At the ML-r²SCAN level, Pt7Mg2In [I4/mmm] shows an ε2 at 1.5 eV excluding the intraband (Drude) term of 32.9.
At the ML-r²SCAN level, LaRhAu [#62] shows an ε2 at 1.5 eV excluding the intraband (Drude) term of 24.4.
According to ML-r2SCAN+rVV10, Pd2Sb3 [R-3m] has an ε2 at 1.5 eV excluding the intraband (Drude) term of 33.1.
At the ML-r²SCAN level, Y4P2Ag [R-3m] shows an ε2 at 1.5 eV excluding the intraband (Drude) term of 11.1.
At the ML-r²SCAN level, CaZnBiPd7S6 [#149] shows an ε2 at 1.5 eV excluding the intraband (Drude) term of 14.7.
According to ML-r²SCAN, Hf4OC [P21/c] has an ε2 at 1.5 eV excluding the intraband (Drude) term of 17.4.
According to ML-r²SCAN, Dy7YSi9Ir8Rh [P4/mmm] has an ε2 at 1.5 eV excluding the intraband (Drude) term of 19.3.
At the ML-r2SCAN+rVV10 level, La12Sn6Bi2Au3Se21 [P2/c] shows an ε2 at 1.5 eV excluding the intraband (Drude) term of 6.15.
According to ML-r²SCAN, Hf2AlV5Fe2W4 [#123] has an ε2 at 1.5 eV excluding the intraband (Drude) term of 34.8.
According to ML-r²SCAN, Ta6IrRh5 [#71] has an ε2 at 1.5 eV excluding the intraband (Drude) term of 12.1.
At the ML-r2SCAN+rVV10 level, Sr4Sn5Sb8Te3 [#139] shows an ε2 at 1.5 eV excluding the intraband (Drude) term of 18.2.
At the ML-r²SCAN level, Ta2Al6Ga2Sn [#6] shows an ε2 at 1.5 eV excluding the intraband (Drude) term of 28.5.
According to ML-r²SCAN, Ir6RhAl [Pm-3] has an ε2 at 1.5 eV excluding the intraband (Drude) term of 53.8.
According to ML-r²SCAN, CaLaMg6 [#38] has an ε2 at 1.5 eV excluding the intraband (Drude) term of 21.4.
According to ML-r²SCAN, SrNb2Tl6RhPb3 [#47] has an ε2 at 1.5 eV excluding the intraband (Drude) term of 32.2.
At the ML-r²SCAN level, FeAu8Al6 [#148] shows an ε2 at 1.5 eV excluding the intraband (Drude) term of 33.8.
According to ML-r²SCAN, SrInMg4 [#216] has an ε2 at 1.5 eV excluding the intraband (Drude) term of 32.1.
At the ML-r²SCAN level, Ti2NiIn [#123] shows an ε2 at 1.5 eV excluding the intraband (Drude) term of 21.1.
At the ML-r²SCAN level, Ti5Mo [#2] shows an ε2 at 1.5 eV excluding the intraband (Drude) term of 28.0.
According to ML-r²SCAN, Zr3Ti5Cu3Sn [#12] has an ε2 at 1.5 eV excluding the intraband (Drude) term of 29.8.
At the ML-r²SCAN level, LaAu2In [Pnma] shows an ε2 at 1.5 eV excluding the intraband (Drude) term of 26.8.
At the ML-r2SCAN+rVV10 level, PbLa2ZnN [#123] shows an ε2 at 1.5 eV excluding the intraband (Drude) term of 16.1.
According to ML-r²SCAN, Ga2AuSn4 [#12] has an ε2 at 1.5 eV excluding the intraband (Drude) term of 42.1.
At the ML-r²SCAN level, Zn3Si [#59] shows an ε2 at 1.5 eV excluding the intraband (Drude) term of 35.6.
At the ML-r²SCAN level, Ag3Si2Li [#123] shows an ε2 at 1.5 eV excluding the intraband (Drude) term of 13.3.
According to ML-r²SCAN, LiRh2Ge [#225] has an ε2 at 1.5 eV excluding the intraband (Drude) term of 14.5.
At the ML-r2SCAN+rVV10 level, Sn5Te4Se [I4/mmm] shows an ε2 at 1.5 eV excluding the intraband (Drude) term of 65.
At the ML-r²SCAN level, Y3Ni7Bi4 [C2/m] shows an ε2 at 1.5 eV excluding the intraband (Drude) term of 21.2.
According to ML-r²SCAN, BaAg2 [I41/amd] has an ε2 at 1.5 eV excluding the intraband (Drude) term of 18.9.
At the ML-r²SCAN level, Fe6CuSb [#123] shows an ε2 at 1.5 eV excluding the intraband (Drude) term of 22.8.
According to ML-r²SCAN, ZrTaBC [P-6m2] has an ε2 at 1.5 eV excluding the intraband (Drude) term of 22.7.
According to ML-r²SCAN, CaAu3Ge [#107] has an ε2 at 1.5 eV excluding the intraband (Drude) term of 22.9.